Q: What does ML-r²SCAN give for WMo2Zn8 (space group #12)?
A: The elastic shear modulus is 65 GPa.

Q: What does ML-r²SCAN give for Mg5Rh2Pd (space group #139)?
A: The elastic shear modulus is 46.2 GPa.

Task: estimate the ML-r²SCAN result for Sr3ZnO4 (space group #152).
Answer: elastic shear modulus 41.7 GPa

Q: What does ML-r²SCAN give for Sr2Rh2Zn (space group #71)?
A: The elastic shear modulus is 28.0 GPa.

Q: What does ML-r²SCAN give for Mn6Ga2Si2Mo3W3 (space group #155)?
A: The elastic shear modulus is 115 GPa.

Q: What does ML-r2SCAN+U give for La4Mg3MnO12 (space group #2)?
A: The elastic shear modulus is 78 GPa.

Task: estimate the ML-r²SCAN result for Mn6ZnPt2 (space group #139).
Answer: elastic shear modulus 64 GPa

Q: What does ML-r²SCAN give for Ho10Hf4Ta6B15 (space group #12)?
A: The elastic shear modulus is 81 GPa.